Estimates, from a fitted model

For each compound: ML-estimated band gap [electron-volts]; ML-estimated atomic volume [Å³/atom]; ML-estimated thermal conductivity [W/(m K)]
K$_6$Ta$_{0.67}$Nb$_{3.33}$Se$_{25}$ is 1.48 28.0 0.68
BaRu0.6Ir0.4WO6 is 1.11 13.66 2.03
Pb3In4S9 is 1.52 23.0 0.94
Cd0.39In0.8Sb0.61Te0.2 is 0.32 30.2 1.16
HfO$_{1.85}$S$_{0.15}$ is 4.76 12.07 4.69
Al$_2$MgSe$_4$ is 3.46 23.8 2.54
ZnS0.71Se0.29 (P63mc) is 3.25 20.6 7.6
Cr2SBr2 is 1.88 22.7 1.70